Estimates for ideal, clean interfaces

I4/mmm Dy2O2Te(102) on R3m InSe(0001)
functional: ML-r2SCAN+rVV10
W<sub>sep</sub>: 0.34 J/m²

Y<sub>2</sub>Si<sub>2</sub>O<sub>7</sub>(110)/K<sub>2</sub>PtS<sub>2</sub>(011)
functional: ML-r2SCAN+rVV10
W<sub>sep</sub>: 0.97 J/m²

interface between Ni(001) and Y<sub>2</sub>Si<sub>2</sub>O<sub>7</sub>(110)
functional: ML-r2SCAN+rVV10
remark: this method failed a lab check: a work of adhesion's change between two substrates
W<sub>sep</sub>: 1.36 J/m²

Si<sub>3</sub>Ge(112) [diamond structure (110)]/LaTaO<sub>4</sub>(001)
functional: ML-r2SCAN+rVV10
W<sub>sep</sub>: 1.25 J/m²

NiSi(001)/HfB<sub>2</sub>(0001)
functional: ML-r2SCAN+rVV10
W<sub>sep</sub>: 4.55 J/m²

TaP(001)/CoSn(10-10)
functional: ML-r2SCAN+rVV10
W<sub>sep</sub>: 4.02 J/m²

P-3m1 Co2AlSi2(01-11) on P-3m1 CaMg2As2(0001)
functional: ML-r2SCAN+rVV10
remark: this method failed a lab check: work of separation
W<sub>sep</sub>: 1.25 J/m²

Ir(111) on AlPO4(10−12) (berlinite structure)
functional: ML-r2SCAN+rVV10
remark: this method failed a lab check: a work of adhesion's change between two substrates
W<sub>sep</sub>: 0.83 J/m²